Calculated results with some random noise added

{"compound": "α-GaN", "system": "N-site vacancy neighboring Ge substituting for Ga", "method": "approximate HSE", "binding energy E_b for Ge_Ga[+] + V_N[-] -> (Ge_Ga-V_N)[0] (isolated defects minus complex) [eV]": 0.72}
{"compound": "ZB GaAs", "system": "Zn substituting for Ga neighboring Be substituting for Ga", "method": "approximate HSE", "binding energy E_b for neutral defects (isolated defects minus complex) [eV]": -0.65}